Q: What does ML-r2SCAN+rVV10 give for the Pm-3m MgPd(110)/I41/amd ZrSiO4(110) interface (remark: this method failed a lab check)?
A: The work of separation is 1.07 J m-2.

Q: What does ML-r2SCAN+rVV10 give for the C2/m Nb2Se(001)/Pmc21 InGaN2(110) [wurtzite (10-10)] interface (remark: this method failed a lab check)?
A: The work of separation is 1.45 J m-2.